ThIr5 (10-10) contact to BiOF (001)
functional: ML-r²SCAN+rVV10 with HSE06 band edges
remark: this method failed a lab check
Schottky barrier height for electrons: 0.7 eV

Ti2CoGe2 (C2/m), (11-2) facet
functional: ML-r²SCAN
E_vac − E_F: 4.5 eV